ML estimates for known or invented materials (not calculations).

MgI2(0001) on Cu3VS4(110); ML-r2SCAN+rVV10 (remark: this method failed a lab check); work of separation: 0.3 J/m²
P21/c LaVO4(010) on P-3m1 CaMg2As2(10-11); ML-r2SCAN+rVV10 (remark: this method failed a lab check); work of separation: 0.7 J/m²
Nb(100) on hexagonal BN(0001), lattice match 2; ML-r2SCAN+rVV10 (remark: this method failed a lab check); work of separation: 0.6 J/m²
Sn(110) on Pd3P2S8(0001); ML-r2SCAN+rVV10 (remark: this method failed a lab check); work of separation: 0.2 J/m²
AlSb(110) on CuInSe2(103); ML-r2SCAN+rVV10 (remark: this method failed a lab check); work of separation: 1.1 J/m²
InPS4(100) on YOF(0001); ML-r2SCAN+rVV10 (remark: this method failed a lab check); work of separation: 0.2 J/m²
Cr(110) on K2Te(110), lattice match 3; ML-r2SCAN+rVV10 (remark: this method failed a lab check); work of separation: 1.0 J/m²
P4/mmm FeNi(100) on Fm-3m Cs2PbCl6(110); ML-r2SCAN+rVV10 (remark: this method failed a lab check); work of separation: 1.7 J/m²
Nb2AlC(0001) on MgF2(100); ML-r2SCAN+rVV10 (remark: this method failed a lab check); work of separation: 1.0 J/m²
cubic La2O3(110) on Sr3As4(110); ML-r2SCAN+rVV10 (remark: this method failed a lab check); work of separation: 0.9 J/m²
I41md NbP(103) on C2/m SrBi2O4(100); ML-r2SCAN+rVV10 (remark: this method failed a lab check); work of separation: 0.6 J/m²
TmAu(110) on AlN(11-20); ML-r2SCAN+rVV10 (remark: this method failed a lab check); work of separation: 2.0 J/m²
MoSe2(0001) on Nb2O5(100), lattice match 2; ML-r2SCAN+rVV10 (remark: this method failed a lab check); work of separation: 0.3 J/m²
CoF2(100) on Cu6Sn5(001), lattice match 4; ML-r2SCAN+rVV10 (remark: this method failed a lab check); work of separation: 0.7 J/m²
GdInO3(11-20) on TiS3(001); ML-r2SCAN+rVV10 (remark: this method failed a lab check); work of separation: 0.4 J/m²
Na3OCl(100) on BaZrN2(001); ML-r2SCAN+rVV10 (remark: this method failed a lab check); work of separation: 1.0 J/m²
C2/c YNbO4(010) on P42/mnm SnO2(100); ML-r2SCAN+rVV10 (remark: this method failed a lab check); work of separation: 1.1 J/m²
Sb2Te3(0001) on CuInSe2(110); ML-r2SCAN+rVV10 (remark: this method failed a lab check); work of separation: 0.3 J/m²
R-3m GeSb2Te4(0001) on Cmcm SnSe(010); ML-r2SCAN+rVV10 (remark: this method failed a lab check); work of separation: 0.4 J/m²
NbTe2(20-1) on PtS(100); ML-r2SCAN+rVV10 (remark: this method failed a lab check); work of separation: 0.9 J/m²
TbMg(100) on Sr3As4(010); ML-r2SCAN+rVV10 (remark: this method failed a lab check); work of separation: 2.1 J/m²
P63/mmc Ru(10-10) on Fm-3m KBr(100); ML-r2SCAN+rVV10 (remark: this method failed a lab check); work of separation: 0.6 J/m²
SrSnO3(010) on WS2(0001); ML-r2SCAN+rVV10 (remark: this method failed a lab check); work of separation: 0.5 J/m²
MgS(100) on Cu2CdSiTe4(110); ML-r2SCAN+rVV10 (remark: this method failed a lab check); work of separation: 0.3 J/m²
La2O2Se(01-11) on Ag(100); ML-r2SCAN+rVV10 (remark: this method failed a lab check); work of separation: 0.9 J/m²
I4/mmm Sr2TiO4(001) on P-3m1 BaMg2Sb2(0001); ML-r2SCAN+rVV10 (remark: this method failed a lab check); work of separation: 1.0 J/m²
Au(110) on Ta4AlC3(0001); ML-r2SCAN+rVV10 (remark: this method failed a lab check); work of separation: 4.0 J/m²
AlGaAs2(100) [zincblende (110)] on Ag3AsS3(11-20); ML-r2SCAN+rVV10 (remark: this method failed a lab check); work of separation: 0.9 J/m²
Fm-3m Cu(100) on Fm-3m ZrB12(100), fit 4; ML-r2SCAN+rVV10 (remark: this method failed a lab check); work of separation: 3.1 J/m²
Co2Si(100) on V3S(100), lattice match 3; ML-r2SCAN+rVV10 (remark: this method failed a lab check); work of separation: 5.0 J/m²
RuSe2(100) on InSe(0001) [P63/mmc]; ML-r2SCAN+rVV10 (remark: this method failed a lab check); work of separation: 0.4 J/m²
TbMg(110) on SiO2(001) [I-42d], lattice match 2; ML-r2SCAN+rVV10 (remark: this method failed a lab check); work of separation: 2.7 J/m²